MoNi2O5 [C2/m], temperature: 300 K / ML-r2SCAN meta-GGA / phonon frequency at which cumulative κ_lat reaches 90% of the total 173 cm⁻¹
CaAu2F8 [P21/c], at 300 K / ML-r2SCAN meta-GGA / phonon frequency at which cumulative κ_lat reaches 90% of the total 126 cm⁻¹
Ta3LaO9 [C2/m], temperature: 300 K / ML-r2SCAN meta-GGA / phonon frequency at which cumulative κ_lat reaches 90% of the total 282 cm⁻¹
CdSr2P2 [Cmc2_1], temperature: 300 K / ML-r2SCAN meta-GGA / phonon frequency at which cumulative κ_lat reaches 90% of the total 106 cm⁻¹
V2ZnF8 [I4/mmm], at 300 K / ML-r2SCAN meta-GGA / phonon frequency at which cumulative κ_lat reaches 90% of the total 270 cm⁻¹
Sr4SbAs7O24 [I-4], temperature: 300 K / ML-r2SCAN meta-GGA / phonon frequency at which cumulative κ_lat reaches 90% of the total 271 cm⁻¹
Cr3NbH4O8 [C222], temperature: 300 K / ML-r2SCAN+U / phonon frequency at which cumulative κ_lat reaches 90% of the total 187 cm⁻¹
Fe2MgF8 [P2_1/c], temperature: 300 K / ML-r2SCAN meta-GGA / phonon frequency at which cumulative κ_lat reaches 90% of the total 220 cm⁻¹
Au3Na2CsAs2 [R-3m], temperature: 300 K / ML-r2SCAN+rVV10 / phonon frequency at which cumulative κ_lat reaches 90% of the total 89 cm⁻¹
FeCsP2S7 [C2], temperature: 300 K / ML-r2SCAN meta-GGA / phonon frequency at which cumulative κ_lat reaches 90% of the total 209 cm⁻¹
In2IrO5 [P-1], at 300 K / ML-r2SCAN meta-GGA / phonon frequency at which cumulative κ_lat reaches 90% of the total 145 cm⁻¹
Nd2Se2O [Cmcm], temperature: 300 K / ML-r2SCAN meta-GGA / phonon frequency at which cumulative κ_lat reaches 90% of the total 175 cm⁻¹
Mn2SrBaO5 [P4/mmm], temperature: 300 K / ML-r2SCAN+U / phonon frequency at which cumulative κ_lat reaches 90% of the total 268 cm⁻¹
TiGaFeO5 [Cmc2_1], temperature: 300 K / ML-r2SCAN+U / phonon frequency at which cumulative κ_lat reaches 90% of the total 198 cm⁻¹
MnAs2O6 [P4_2/mnm], temperature: 300 K / ML-r2SCAN+U / phonon frequency at which cumulative κ_lat reaches 90% of the total 256 cm⁻¹
Mg2P2Se6 [R-3], at 300 K / ML-r2SCAN+rVV10 / phonon frequency at which cumulative κ_lat reaches 90% of the total 92 cm⁻¹